# Machine-learning estimates for known or invented materials (not calculations)

Task: estimate the ML-DFT (r2SCAN) result for Cu2InAlBi2S2 in P1, No. 1 (calculated at 300 K).
Answer: Cv-weighted anharmonic phonon linewidth as % of frequency 3.28

Q: What does ML-r2SCAN+rVV10 give for zinc diselenite in C2/c, No. 15 (calculated at 300 K)?
A: The Cv-weighted anharmonic phonon linewidth as % of frequency is 4.01.